Surrogate-model predictions

Pm-3m ErMg(110) on P2/c Lu2WO6(001) by ML-estimated r2SCAN+rVV10 (remark: this method failed a lab check: work of separation) -> work of separation 2.91 J/m²
cubic C(111)/rhombohedral GeSb<sub>2</sub>Te<sub>4</sub>(0001) stack by ML-estimated r2SCAN+rVV10 -> work of separation 1.08 J/m²